Estimated by a model fitted to DFT

Formula & Functional & Remark & Interfacial work of separation [J m⁻²] \\
\hline
cubic Cu3Au(110) deposited on cubic LuNiSb(110) & ML-predicted r²SCAN+rVV10 & this method failed a lab check: work of separation & 2.38 \\
cubic FeNi3(111) deposited on cubic Co(100) & ML-predicted r²SCAN+rVV10 & - & 4.59 \\
hexagonal YB2(10-11) deposited on cubic ErMg(110) & ML-predicted r²SCAN+rVV10 & - & 2.32 \\
rhombohedral Zr3O(10-11) deposited on cubic SrTiO3(100) & ML-predicted r²SCAN+rVV10 & this method failed a lab check: work of separation & 2.71 \\
hexagonal Ti2InN(0001) deposited on cubic ZnTe(110) & ML-predicted r²SCAN+rVV10 & this method failed a lab check: work of separation & 2.32 \\
trigonal Cs2PtC2(11-20) deposited on rhombohedral GaF3(01-12) & ML-predicted r²SCAN+rVV10 & - & 0.88 \\
tetragonal CuBS2(101) deposited on tetragonal ZnP2(001) & ML-predicted r²SCAN+rVV10 & - & 1.13 \\
Sb(0001) on YTaO4(010) (M′-fergusonite structure) & ML-predicted r²SCAN+rVV10 & this method failed a lab check: a work of adhesion's change between two substrates & 0.34 \\
cubic Rh2P(111) deposited on tetragonal Ca4As2O(101) & ML-predicted r²SCAN+rVV10 & this method failed a lab check: work of separation & 1.55 \\
I-42d CuAlS2(101) on P42/mnm SnO2(100) & ML-predicted r²SCAN+rVV10 & - & 1.33 \\
orthorhombic ZrSi2(010) deposited on cubic AcH2(111) & ML-predicted r²SCAN+rVV10 & - & 2.05 \\
monoclinic MoO2(10-1) deposited on orthorhombic BaAg2(121) & ML-predicted r²SCAN+rVV10 & - & 1.35 \\
orthorhombic MoGe2(001) deposited on orthorhombic CdP2(100) & ML-predicted r²SCAN+rVV10 & this method failed a lab check: work of separation & 1.52 \\
tetragonal Mo2N(100) deposited on cubic ScS(100) & ML-predicted r²SCAN+rVV10 & - & 1.7 \\
orthorhombic Sr2GeSe4(100) deposited on rhombohedral NdAlO3(11-20) & ML-predicted r²SCAN+rVV10 & - & 0.61 \\
trigonal Ag2F(01-11) deposited on rhombohedral Ti5Al2C3(0001) & ML-predicted r²SCAN+rVV10 & - & 4.08 \\